Surrogate-model predictions

formula & space group & case & theory & remark & result \\
\hline
CdTe & F-43m & C migration by the interstitial mechanism, zinc-blende, charge +2 & ML-predicted r2SCAN meta-GGA & - & migration barrier 0.81 eV \\
cubic diamond (C) & - & Zn–vacancy pair (VC–ZnC) & estimated HSE06 hybrid DFT & shallow levels aren't counted & (3-/2-) level relative to the valence band maximum 4.41 eV \\
anatase TiO2 & I41/amd & Mo on Ti's site next to Ta on Ti's site & surrogate HSE06 hybrid DFT & shallow levels aren't counted & (2+/3+) level relative to the valence band maximum 2.84 eV \\
wurtzite BeO & P6$_3$mc & Hf interstitial migration, +4 charge state & ML-estimated r2SCAN meta-GGA & - & migration barrier 3.03 eV \\
polar orthorhombic HfO$_2$ & Pca2$_1$ & complex of an interstitial Na atom and a Ni-for-Hf substitution (Na$_{\mathrm{i}}$–Ni$_{\mathrm{Hf}}$) & ML-predicted HSE06 hybrid DFT & - & binding energy E$_b$ for neutral defects (positive means attraction) 4.91 eV \\
alpha-quartz SiO$_2$ & - & complex of an interstitial Cr atom and a Nb-for-Si substitution (Cr$_{\mathrm{i}}$–Nb$_{\mathrm{Si}}$) & ML-HSE06 hybrid DFT & - & binding energy E$_b$ for (Nb$_{\mathrm{Si}}$–Cr$_{\mathrm{i}}$)$^{0}$ from Nb$_{\mathrm{Si}}^{0}$ + Cr$_{\mathrm{i}}^{0}$ (positive means attraction) 1.34 eV \\
bixbyite In2O3 & Ia-3 & C on O's site next to Cd on In's site & ML-HSE06 hybrid DFT & - & binding energy E$_b$ for (C$_{\mathrm{O}}$–Cd$_{\mathrm{In}}$)$^{5+}$ from C$_{\mathrm{O}}^{6+}$ + Cd$_{\mathrm{In}}^{-}$ (positive means attraction) 3.37 eV \\
4H-SiC & P63mc & N on C's site next to interstitial K & ML-HSE06 hybrid DFT & - & binding energy E$_b$ for (N$_{\mathrm{C}}$–K$_{\mathrm{i}}$)$^{0}$ from N$_{\mathrm{C}}^{+}$ + K$_{\mathrm{i}}^{+}$ + 2 e⁻ (positive means attraction) 0.43 eV \\
ZnTe & F-43m & complex of a Zr-for-Zn substitution and a Br-for-Te substitution (ZrZn–BrTe) & estimated HSE06 hybrid DFT & shallow levels aren't counted & (+/3+) level's depth below the conduction band minimum 1.48 eV \\
wurtzite GaN & - & complex of a Ga vacancy and a Li-for-Ga substitution (VGa–LiGa) & ML-predicted HSE06 hybrid DFT & - & binding energy E$_b$ for (Li$_{\mathrm{Ga}}$–V$_{\mathrm{Ga}}$)$^{4-}$ from Li$_{\mathrm{Ga}}^{2-}$ + V$_{\mathrm{Ga}}^{2-}$ (positive means attraction) -1.28 eV \\
2H-MoS$_2$ & - & complex of a W-for-Mo substitution and a Mn-for-Mo substitution (WMo–MnMo) & ML-HSE06 hybrid DFT & - & binding energy E$_b$ for (Mn$_{\mathrm{Mo}}$–W$_{\mathrm{Mo}}$)$^{0}$ from Mn$_{\mathrm{Mo}}^{0}$ + W$_{\mathrm{Mo}}^{0}$ (positive means attraction) -0.12 eV \\
β-Ga$_2$O$_3$ & C2/m & complex of an interstitial Ni atom and a Ta-for-Ga substitution (Ni$_{\mathrm{i}}$–Ta$_{\mathrm{Ga}}$) & estimated HSE06 hybrid DFT & - & binding energy E$_b$ for (Ta$_{\mathrm{Ga}}$–Ni$_{\mathrm{i}}$)$^{4+}$ from Ta$_{\mathrm{Ga}}^{2+}$ + Ni$_{\mathrm{i}}^{2+}$ (positive means attraction) -1.55 eV \\
rhombohedral perovskite LaAlO$_3$ & - & complex of an interstitial Cu atom and a Cu-for-Al substitution (Cu$_{\mathrm{i}}$–Cu$_{\mathrm{Al}}$) & ML-HSE06 hybrid DFT & shallow levels aren't counted & (0/+) level relative to the valence band maximum 2.39 eV \\
hcp Co & P6$_3$/mmc & diffusion of the B$_{\mathrm{Co}}$-V$_{\mathrm{Co}}$ complex & ML-predicted r2SCAN meta-GGA & - & migration barrier 0.79 eV \\
beta-Si$_3$N$_4$ & - & complex of an interstitial H atom and a K-for-Si substitution (H$_{\mathrm{i}}$–K$_{\mathrm{Si}}$) & ML-HSE06 hybrid DFT & shallow levels aren't counted & (-/0) level relative to the valence band maximum 1.72 eV \\
rutile SnO$_2$ & P4$_2$/mnm & complex of an interstitial Co atom and a N-for-O substitution (Co$_{\mathrm{i}}$–N$_{\mathrm{O}}$) & ML-estimated HSE06 hybrid DFT & - & binding energy E$_b$ for (N$_{\mathrm{O}}$–Co$_{\mathrm{i}}$)$^{0}$ from N$_{\mathrm{O}}^{-}$ + Co$_{\mathrm{i}}^{+}$ (positive means attraction) 0.92 eV \\
c-Si & - & complex of a substitutional P impurity and a substitutional C impurity (PSi–CSi) & surrogate HSE06 hybrid DFT & shallow levels aren't counted & (-/0) level's depth below the conduction band minimum 0.25 eV \\
HfSiO4 & I41/amd & Zn on Hf's site next to interstitial H & ML-estimated HSE06 hybrid DFT & shallow levels aren't counted & (-/0) level relative to the valence band maximum 0.82 eV \\
zinc-blende ZnS & - & complex of an interstitial Fe atom and an Y-for-Zn substitution (Fe$_{\mathrm{i}}$–Y$_{\mathrm{Zn}}$) & estimated HSE06 hybrid DFT & shallow levels aren't counted & (2+/3+) level relative to the valence band maximum 0.37 eV \\
ZnSe & F-43m & Mo migration by the interstitial mechanism, zinc-blende, charge +3 & estimated r2SCAN meta-GGA & - & migration barrier 1.33 eV \\
CuAu-type In$_{0.5}$Ga$_{0.5}$As & - & complex of an interstitial Li atom and an interstitial F atom (Li$_{\mathrm{i}}$–F$_{\mathrm{i}}$), ordered alloy structure & ML-estimated HSE06 hybrid DFT & - & binding energy E$_b$ for neutral defects (positive means attraction) 1.11 eV \\
InGaZnO$_4$ & P2/m & complex of an interstitial vanadium atom and a Sn-for-In substitution, ordered alloy structure & estimated HSE06 hybrid DFT & - & binding energy E$_b$ for neutral defects (positive means attraction) 0.02 eV \\
w-AlN & - & complex of an interstitial O atom and an interstitial Na atom (O$_{\mathrm{i}}$–Na$_{\mathrm{i}}$) & ML-HSE06 hybrid DFT & shallow levels aren't counted & (-/+) level relative to the valence band maximum 2.6 eV \\
hexagonal GeO$_2$ & - & complex of an In-for-Ge substitution and a C-for-Ge substitution (InGe–CGe) & ML-HSE06 hybrid DFT & - & binding energy E$_b$ for n-type limit, E$_F$ = E$_c$ (positive means attraction) 0.57 eV \\
zinc-blende GaP & F-43m & S interstitial migration, +1 charge state & ML-predicted HSE06 hybrid DFT & - & migration barrier 1.35 eV \\
hexagonal La$_2$O$_3$ & - & complex of an Y-for-La substitution and a B-for-La substitution (YLa–BLa) & surrogate HSE06 hybrid DFT & shallow levels aren't counted & (3-/2-) level relative to the valence band maximum 5.05 eV \\
tungstenite (WS$_2$) & P6$_3$/mmc & complex of a Si-for-W substitution and a Cu-for-W substitution (SiW–CuW) & ML-estimated HSE06 hybrid DFT & - & binding energy E$_b$ for (Cu$_{\mathrm{W}}$–Si$_{\mathrm{W}}$)$^{3-}$ from Cu$_{\mathrm{W}}^{-}$ + Si$_{\mathrm{W}}^{2-}$ (positive means attraction) -0.22 eV \\
hexagonal BN & P6$_3$/mmc & Cr interstitial migration, +3 charge state & ML-predicted r2SCAN meta-GGA & - & migration barrier 0.91 eV \\
zinc-blende Si$_{0.5}$Ge$_{0.5}$ & - & complex of an interstitial Be atom and a P-for-Ge substitution (Be$_{\mathrm{i}}$–P$_{\mathrm{Ge}}$), ordered alloy structure & surrogate HSE06 hybrid DFT & - & binding energy E$_b$ for (P$_{\mathrm{Ge}}$–Be$_{\mathrm{i}}$)$^{+}$ from P$_{\mathrm{Ge}}^{+}$ + Be$_{\mathrm{i}}^{0}$ (positive means attraction) 0.3 eV \\
cubic Y$_2$O$_3$ & Ia-3 & complex of an interstitial Co atom and an O vacancy (Co$_{\mathrm{i}}$–V$_{\mathrm{O}}$) & surrogate HSE06 hybrid DFT & - & binding energy E$_b$ for E$_F$ = E$_v$ + E$_g$/2 (positive means attraction) -0.14 eV \\
rock-salt MgO & - & complex of an interstitial vanadium atom and an interstitial Cu atom & ML-predicted HSE06 hybrid DFT & - & binding energy E$_b$ for (Cu$_{\mathrm{i}}$–vanadium$_{\mathrm{i}}$)$^{4+}$ from Cu$_{\mathrm{i}}^{2+}$ + vanadium$_{\mathrm{i}}^{2+}$ (positive means attraction) -0.92 eV \\
ordered Hf$_{0.5}$Zr$_{0.5}$O$_2$ & Pc & complex of an interstitial Cu atom and a B-for-Hf substitution (Cu$_{\mathrm{i}}$–B$_{\mathrm{Hf}}$), ordered alloy structure & ML-estimated HSE06 hybrid DFT & shallow levels aren't counted & (2+/3+) level relative to the valence band maximum 0.5 eV \\